At the ML-RPBE level, Cu$_2$SnAs(010) surface in P2$_1$/m shows an adsorption energy of H by RPBE of 0.1 eV.
At the ML model of the study of adsorption in HSE06+D4 (starting from r2SCAN's structures) level, Pd$_5$As$_3$(0001) surface in P3$_1$21 shows an adsorption energy of CO by HSE06+D4 of -1.2 eV.
At the ML model of the study of adsorption in HSE06 (starting from r2SCAN's structures) level, AuFeO$_2$(10-12) surface in P6$_3$/mmc shows an adsorption energy of H by HSE06 of -0.9 eV.
At the ML model of the study of adsorption in HSE06 (starting from r2SCAN's structures) level, the (110) surface of In3Ru(BO3)4 in P-1 shows an adsorption energy of CO by HSE06 of -1.6 eV.
At the ML-r2SCAN level, Ta$_5$Te$_4$(121) surface in I4/m shows an adsorption energy of S by r2SCAN of -1.4 eV.
At the ML-RPBE level, the (110) surface of Rh2MnSn in Fm-3m shows an adsorption energy of H by RPBE of -0.5 eV.
At the ML-RPBE level, Au$_5$CdSi(001) surface in Cmcm shows an adsorption energy of H by RPBE of 0.2 eV.
According to an ML model of the study of adsorption in HSE06+D4 (starting from r2SCAN's structures), pyrochlore Nd$_2$Hf$_2$O$_7$(211) surface has an adsorption energy of H by HSE06+D4 of -1.3 eV.